# Output of a DFT surrogate for materials that may not exist

When hexagonal BN(0001)/monoclinic BiVO4(010) is calculated with ML-r2SCAN+rVV10 with HSE06 band edges, the valence offset (film less substrate) is 1.17 eV.
When tetragonal WO3(001)/cubic GaP(110) is calculated with ML-r2SCAN+rVV10 with HSE06 band edges, the valence offset (film less substrate) is -2.10 eV.
When Cmcm DyCl3(021) on F-43m BN(110) is calculated with ML-r2SCAN+rVV10 with HSE06 band edges (remark: 4f levels left out), the valence offset (film less substrate) is -0.63 eV.
When cubic In2O3(110)/tetragonal CuGaS2(110) is calculated with ML-r2SCAN+rVV10 with HSE06 band edges, the valence offset (film less substrate) is -2.14 eV.
We ran ML-r2SCAN+rVV10 with HSE06 band edges on Cmc21 Si2N2O(100) on Pnma NaMgF3(010) and found that its valence offset (film less substrate) is 1.41 eV.
When orthorhombic InGaN2(010) [wurtzite (10-10)]/tetragonal AlGaAs2(100) [zincblende (110)], lattice match 2 is calculated with ML-r2SCAN+rVV10 with HSE06 band edges, the valence offset (film less substrate) is -0.99 eV.
We ran ML-r2SCAN+rVV10 with HSE06 band edges on Fm-3m Be2C(111) on R-3m Bi2Te2S(0001) and found that its valence offset (film less substrate) is 0.96 eV.
We ran ML-r2SCAN+rVV10 with HSE06 band edges on zinc-blende ZnTe(100)/cubic BaTiO3(100) and found that its valence offset (film less substrate) is 2.70 eV.
When Fm-3m K2Te(111) on Fd-3m Ge(111) is calculated with ML-r2SCAN+rVV10 with HSE06 band edges, the valence offset (film less substrate) is -1.66 eV.
We ran ML-r2SCAN+rVV10 with HSE06 band edges on R-3m Sb2Te2Se(0001) on Fd-3m C(100) and found that its valence offset (film less substrate) is 1.12 eV.
When orthorhombic PtGeSe(100)/perovskite YCrO3(001) is calculated with ML-r2SCAN+rVV10 with HSE06 band edges, the valence offset (film less substrate) is 1.53 eV.
When orthorhombic In4Se3(010)/orthorhombic Ba2PdF6(100) is calculated with ML-r2SCAN+rVV10 with HSE06 band edges, the valence offset (film less substrate) is 3.01 eV.